ML-r²SCAN gives Li2BaP4O12 (space group I-4) a mh* of 18.1 mₑ.
ML-r²SCAN predicts that PbHgZnF6 (space group P312, no. 149) has a mh* of 1.51 mₑ.
ML-r2SCAN+rVV10 gives LiMgZn3BiSb6 (space group P21/c, no. 14) a mh* of 0.322 mₑ.
ML-r2SCAN+rVV10 gives C2H9F2N5 (space group P21/c, no. 14) a mh* of 7.1 mₑ.
ML-r²SCAN gives NaIn3Pt3F22 (space group P-1, no. 2) a mh* of 15.9 mₑ.
ML-r²SCAN predicts that Zr7O8N4 (space group P-1, no. 2) has a mh* of 2.66 mₑ.
ML-r2SCAN+rVV10 predicts that Rb2TlFeS4 (space group Fmm2, no. 42) has a mh* of 2.65 mₑ.
ML-r²SCAN predicts that SrCa6Mg2As2P4 (space group P21/c, no. 14) has a mh* of 0.71 mₑ.
ML-r2SCAN+rVV10 gives RbNa3O2 (space group Ima2) a mh* of 5.5 mₑ.
ML-r²SCAN gives MgTi2O5 (space group C2/m) a mh* of 3.6 mₑ.
ML-r2SCAN+U gives Mn2NbP3O12 (space group P1) a mh* of 7.4 mₑ.
ML-r2SCAN+rVV10 gives K2NaCl4 (space group P-1, no. 2) a mh* of 7.5 mₑ.